# Neural-network predictions for possibly hypothetical materials

When a N atom occupying an As lattice site in cubic AsRuTa (F4̄3m) is calculated with ML-HSE06 (remark: further charges may be stable), the transition level above valence band (0/-1) is 0.7 eV.